Estimates, from a fitted model

Datasheet — Pb2CuTeO6
ML-estimated atomic volume ........ 13.75 Å³ per atom
fwiw the ML-estimated bandgap of Cs2GeSb2 is 1.13 eV
fwiw the ML-estimated bandgap of Sr0.98La0.02SnO3 is 4.37 electron volts
Ag0.59In0.575Sn0.378Ge0.042S2 is known to have a room-temperature ML-estimated volume per atom of 22.7 Å³.
The ML-estimated total thermal conductivity of Ba3Tl2Ir2S8 is 0.00358 W/(cm K) at ambient temperature.
The room-temperature ML-estimated energy gap in Tl0.8In0.79Ge0.21Se2 is 2.0 eV.
Table 1. Selected properties of Sm0.68Dy1.32CuS4. ML-estimated energy gap: 1.55 electron volts
Importantly, the ML-estimated work function of Sr0.2Eu0.8 is 3.12 eV.
Eu2Mg17 displays an ML-estimated Debye temperature of 317 K.
The ML-estimated band gap characteristic of Br3EuLi is 3.32 eV.
Here, Ti7Sn2 has an ML-estimated melting point of 2011 K.
Property summary for MnTl2SnSe4 [#121]: ML-estimated unit-cell parameter a, 0.87 nm.